Estimated by a model fitted to DFT

polar orthorhombic HfO2, C substituting for O paired with the Li_i defect at nearest-neighbour distance by ML-HSE06 (remark: shallow levels aren't counted) → -1/-3 level relative to the VBM 5.84 eV